Properties predicted by machine learning for possibly hypothetical materials (not first-principles results)

At the ML-r2SCAN level, Mo₆TiV₅ [Immm, no. 71] shows an optical reflectivity R at 650 nm of 60.0 %.

According to ML-r2SCAN, Y2MgSi2 [P4/mbm] has an optical reflectivity R at 650 nm of 47.8 %.

According to ML-r2SCAN, Cu₃Ni₈Pd₄Sc₉ [R-3m, no. 166] has an optical reflectivity R at 650 nm of 57.1 %.

According to ML-r2SCAN, SnZn₂Zr₂ [Fdd2, no. 43] has an optical reflectivity R at 650 nm of 49.8 %.

According to ML-r2SCAN, Ru₂Sb₄Ta₃Zr₃ [C2, no. 5] has an optical reflectivity R at 650 nm of 51.2 %.

According to ML-r²SCAN+rVV10, Bi₂YZn₂ [P-3m1, no. 164] has an optical reflectivity R at 650 nm of 50.5 %.

At the ML-r2SCAN level, Au₃RhSr₂Zn₄ [P-4m2, no. 115] shows an optical reflectivity R at 650 nm of 66.6 %.

At the ML-r2SCAN level, Ga₈IrNi₄ScSr [R-3m, no. 166] shows an optical reflectivity R at 650 nm of 54.4 %.

At the ML-r2SCAN level, Al₂Ba₄Cu₁₄Zn₇ [R-3m, no. 166] shows an optical reflectivity R at 650 nm of 70.4 %.

According to ML-r2SCAN, Ag₄La₂MgRh₃ [P-4m2, no. 115] has an optical reflectivity R at 650 nm of 57.6 %.

According to ML-r2SCAN, La7Sc2Ni21GeB7 [Imma] has an optical reflectivity R at 650 nm of 55.1 %.

According to ML-r2SCAN, AlCu₂Sc₂ [Cmmm, no. 65] has an optical reflectivity R at 650 nm of 56.2 %.